Surrogate-model predictions

ML-estimated HSE06 gives the V_C-Cl_i complex in 4H-SiC (remark: shallow levels aren't counted) a transition level above valence band (+1/0) of 1.9 eV.

ML-predicted HSE06 predicts that As on N's site next to Mn on Al's site in wurtzite AlN (space group P63mc) (remark: shallow levels aren't counted) has a ε(+2/+1) above the valence band maximum of 1.19 eV.

estimated HSE06 gives Mn at an In site paired with a Sn atom occupying an In site in zinc-blende InP (remark: shallow levels aren't counted) a transition level above valence band (+1/0) of 0.25 eV.

surrogate HSE06 gives W on Hf's site next to interstitial Be in polar orthorhombic HfO2 (remark: shallow levels aren't counted) a ε(+3/+2) − E_V of 3.02 eV.

ML-predicted HSE06 predicts that the 1NN complex of a single W atom replacing Se with Sr at a site normally held by W in 2H-WSe2 (remark: shallow levels aren't counted) has a thermodynamic charge transition level (+1/0) from the valence band of 0.15 eV.

surrogate HSE06 gives La on Si's site next to Y on Si's site in β-Si3N4 (remark: shallow levels aren't counted) a E(-1/-2) − E_VBM of 2.04 eV.

ML-estimated HSE06 gives the In_La-Cl_i complex in hexagonal La2O3 (remark: shallow levels aren't counted) a +2/+1 level relative to the VBM of 0.43 eV.

surrogate HSE06 predicts that a V_O vacancy paired with a N atom at an interstitial site in α-quartz SiO2 (remark: shallow levels aren't counted) has a transition level above valence band (+2/+1) of 0.45 eV.

ML-predicted HSE06 gives a complex of a N atom occupying a Ge site and an extra, interstitial Be atom in germanium (remark: shallow levels aren't counted) a transition level for +1/-1 relative to the VBM of 0.58 eV.

ML-predicted HSE06 predicts that the Cu_Ge-Ga_Ge pair in rutile GeO2 (remark: shallow levels aren't counted) has a -3/-4 charge-state transition energy above the VBM of 2.83 eV.

estimated HSE06 gives the first-neighbour pair formed by a single O interstitial and Re on the Hf sublattice in HfZrO4 (space group Pc) (an ordered alloy) (remark: shallow levels aren't counted) a 0/-1 level relative to the VBM of 3.18 eV.

estimated HSE06 predicts that a single Cu atom replacing Sn next to substitutional Se on the O site in rutile SnO2 (space group P42/mnm) (remark: shallow levels aren't counted) has a location of ε(+1/0) above the valence band edge of 1.61 eV.

ML-HSE06 predicts that La on the Hf site next to Mg at a Hf site in HfSiO4 (space group I41/amd) (remark: shallow levels aren't counted) has a -2/-3 thermodynamic level (from VBM) of 1.64 eV.

surrogate HSE06 gives a nearest-neighbor pair of interstitial O and an Al atom occupying a Zr site in monoclinic ZrO2 (remark: shallow levels aren't counted) a transition level above valence band (0/-1) of 1.52 eV.

ML-HSE06 predicts that a nearest-neighbor pair of interstitial H and substitutional Nb on the Si sublattice in sinoite (Si2N2O) (remark: shallow levels aren't counted) has a thermodynamic +2/+1 level above the valence band of 2.38 eV.

ML-estimated HSE06 predicts that one Ti atom in place of a host C atom paired with the O_C substitutional defect at nearest-neighbour distance in cubic diamond (C) (remark: shallow levels aren't counted) has a thermodynamic -1/-2 level above the valence band of 4.71 eV.